Within ML-r²SCAN, tantalum in titanium at 400 K is found to have a grain-boundary segregation free energy ΔG_seg of -0.20 eV.

Within ML-r²SCAN, Au5Si2 [Cmcm] is found to have a predicted E_gap of 0.00 eV.

Within ML-r²SCAN, LiGaO₂ [I4̄2d] is found to have a high-frequency dielectric constant ε∞ (r2SCAN) of 3.15.

Within ML-r²SCAN, Ti₅Sb₄Te (105) [Immm] is found to have a work function Φ of 4.19 eV.

InP(110) covered by Re₃B was studied in ML-r²SCAN, where its interface energy equals 1.61 J m⁻².

The (201) surface of Al6ReIn5 [Cmmm] was studied in ML-r²SCAN, where its E_surf equals 0.71 J m⁻².

Sc₂VO₄ [P1̄] was studied in ML-HSE06, where its high-frequency dielectric constant equals 4.72.

Within ML-DD-RSH-CAM, C on the N site in ZnGa₂GeN₄ [I4̄2m] (remark: further charges may be stable) is found to have a (0/+) thermodynamic transition level above the valence band edge of 0.20 eV.

Mg₃Nb₂O₈ [Cmce] (T = 300 K) was studied in ML-r²SCAN, where its kL (no isotope scattering) equals 8.9 W/(m K).

OAu2Pt [I4/mmm] was studied in ML-r²SCAN, where its formation energy per atom equals 0.01 eV atom⁻¹.

a crystalline W₃V/ZrO₂ stack was studied in ML-r²SCAN (remark: a learned potential made the glass), where its work of separation with slabs frozen at the interface geometry equals 3.27 J m⁻².

KBaAlWO₆ (110) [F4̄3m] was studied in ML-r²SCAN, where its ionisation energy equals 6.10 eV.